compound & symmetry & functional & remark & result \\
\hline
InAs/GaAs0.3125Sb0.6875 on In0.875Al0.125As(001) & - & ML-HSE06 + SOC & this method failed a lab check & E$_{v}$(InAs) - E$_{v}$(GaAs$_{0.3125}$Sb$_{0.6875}$) -0.5 eV \\
trigonal Ti$_{6}$O (0001)/trigonal HfSe$_{2}$ (0001) interface & - & ML-r2SCAN+rVV10 with HSE06 band edges & this method failed a lab check & electron barrier height 0.1 eV \\
tetragonal Au$_{5}$ZnAs(105) surface & P4/mmm, No. 123 & ML-r2SCAN meta-GGA & - & electron work function 4.9 eV \\
a-Si$_{0.76}$Zr$_{0.21}$Mg$_{0.03}$O$_{0.24}$N$_{1.16}$ & - & ML-r2SCAN with HSE06's shift & a learned potential made the glass; this method failed a lab check & estimated Tauc optical gap 3.5 eV \\
DyGG garnet & - & ML-r2SCAN and HSE06 & - & static relative permittivity 12 \\
CaZrN2 & R-3m & ML-r2SCAN meta-GGA & - & optical dielectric constant 8 \\
film of largely disordered CdPt on a-HfO$_{2}$ & - & ML-r2SCAN meta-GGA & a learned potential made the glass; this method failed a lab check & effective metal work function 4.5 eV \\
double-layer GeTe$_{2}$Br$_{2}$ & - & ML-r2SCAN+rVV10 & this method failed a lab check & interfacial work of separation 0.24 J m-2 \\